According to ML-DD-RSH-CAM, F on Se's site in Na2Se [Fm-3m] (remark: further charges may be stable) has a transition level above valence band (0/-1) of 4.14 eV.
At the ML-r2SCAN with HSE06 band edges level, In on Sn's site in Cu2CdSnTe2Se2 [C2] (remark: further charges may be stable) shows a transition level above valence band (0/-1) of 0.02 eV.
According to ML-HSE06, a carbon atom occupying an oxygen lattice site (C_O) in monoclinic AgAlGe2O6 [C2/c] (remark: further charges may be stable) has a transition level above valence band (0/-1) of 1.87 eV.
At the ML-r2SCAN+rVV10 with HSE06 band edges level, an arsenic atom occupying a tellurium lattice site (As_Te) in orthorhombic ZnCdTeS [Pccn] (remark: further charges may be stable) shows a transition level above valence band (0/-1) of 0.33 eV.
According to ML-r2SCAN+rVV10 with HSE06 band edges, interstitial Te in Sc4AgSb9Te2S18 [Imm2] (remark: further charges may be stable) has a transition level above valence band (0/-1) of 0.88 eV.
At the ML-HSE06 level, a beryllium atom occupying a boron lattice site (Be_B) in orthorhombic YB3O6 [Ibam] (remark: further charges may be stable) shows a transition level above valence band (0/-1) of 0.71 eV.
According to ML-r2SCAN with HSE06 band edges, an aluminum atom occupying a germanium lattice site (Al_Ge) in monoclinic BaGe(PO4)2 [C2/m] (remark: further charges may be stable) has a transition level above valence band (0/-1) of 1.61 eV.
At the ML-HSE06 level, N on O's site in Mg2SiO4 [Imma] (remark: further charges may be stable) shows a transition level above valence band (0/-1) of 2.91 eV.
At the ML-HSE06 level, hydrogen in an interstitial position (H_i) in monoclinic BaW2TeO9 [P2_1] (remark: further charges may be stable) shows a transition level above valence band (0/-1) of 4.07 eV.
At the ML-r2SCAN+rVV10 with HSE06 band edges level, an oxygen atom occupying a fluorine lattice site (O_F) in monoclinic Ge3F8 [P2_1/c] (remark: further charges may be stable) shows a transition level above valence band (0/-1) of 1.99 eV.
According to ML-r2SCAN with HSE06 band edges, O vacancy in BaSbO2Br [Cmcm] (remark: further charges may be stable) has a transition level above valence band (0/-1) of 3.34 eV.
At the ML-HSE06 level, Co on Hf's site in Hf3N4 [Pnma] (remark: further charges may be stable) shows a transition level above valence band (0/-1) of 0.21 eV.
At the ML-HSE06 level, a silicon atom occupying a gallium lattice site (Si_Ga) in monoclinic MgGa2Ge2O8 [P2_1/c] (remark: further charges may be stable) shows a transition level above valence band (0/-1) of 4.71 eV.
According to ML-DD-RSH-CAM, a chromium atom occupying a molybdenum lattice site (Cr_Mo) in rhombohedral MoSeS [R3m] (remark: further charges may be stable) has a transition level above valence band (0/-1) of 0.56 eV.
At the ML-DD-RSH-CAM level, a vacant tellurium site (Vac_Te) in monoclinic Zn3TeSe2 [Cc] (remark: further charges may be stable) shows a transition level above valence band (0/-1) of 2.19 eV.
At the ML-r2SCAN with HSE06 band edges level, barium on the oxygen site (Ba_O) in cubic Ba2DyBiO6 [Fm-3m] (remark: further charges may be stable; 4f levels left out) shows a transition level above valence band (0/-1) of 2.96 eV.